Values estimated by a neural network for known or invented materials:

* tetragonal Cd$_{4}$O$_{2}$SeS [I$\bar{4}$2m, no. 121]: ML-r2SCAN+rVV10 c-axis hole mass m$_{h}$,c 1.09 m_0
* NiBa3S4 [Cmmm]: ML-r2SCAN+rVV10 c-axis hole mass m$_{h}$,c 1.92 m_0
* orthorhombic LiTbPbSe$_{3}$ [Pnma, no. 62]: ML-DFT-r2SCAN c-axis hole mass m$_{h}$,c 1.02 m_0
* orthorhombic Al$_{2}$I$_{5}$F [Aea2, no. 41]: ML-r2SCAN+U+rVV10 c-axis hole mass m$_{h}$,c 4.8 m_0
* RbHgPuS3 [Cmcm]: ML-r2SCAN+rVV10 c-axis hole mass m$_{h}$,c 2.54 m_0
* hexagonal NpCsSe$_{2}$ [P6$_{3}$/mmc, no. 194]: ML-r2SCAN+rVV10 c-axis hole mass m$_{h}$,c 3.9 m_0
* Sc3SeBr7 [P3m1]: ML-r2SCAN+rVV10 c-axis hole mass m$_{h}$,c 2.06 m_0
* NbSI [R3m]: ML-r2SCAN+rVV10 c-axis hole mass m$_{h}$,c 5.8 m_0
* TlLiPdF₆ [P312, no. 149]: ML-DFT-r2SCAN c-axis hole mass m$_{h}$,c 4.9 m_0
* orthorhombic Rh$_{3}$Tl$_{2}$Al$_{3}$Na$_{4}$F$_{24}$ [P2$_{1}$2$_{1}$2$_{1}$, no. 19]: ML-DFT-r2SCAN c-axis hole mass m$_{h}$,c 32 m_0
* monoclinic P$_{6}$H$_{6}$Cl$_{2}$KNO$_{3}$S [P2$_{1}$/c, no. 14]: ML-r2SCAN+rVV10 c-axis hole mass m$_{h}$,c 4.7 m_0
* orthorhombic holmium sesquisulfide (Ho$_{2}$S$_{3}$) [Pnma, no. 62]: ML-DFT-r2SCAN c-axis hole mass m$_{h}$,c 0.60 m_0